## SrLiPtZn<sub>5</sub> (#123)
ML-DFT-r2SCAN results
ΔH<sub>f</sub>: -0.33 eV per atom